# Approximate values from a learned model for known or invented materials

We ran ML-r2SCAN+rVV10 on C<sub>10</sub>H<sub>18</sub>CaCl<sub>2</sub>Ta<sub>2</sub>O<sub>4</sub> [P2<sub>1</sub>/c] and found that its electron effective mass is 17.8 m_e.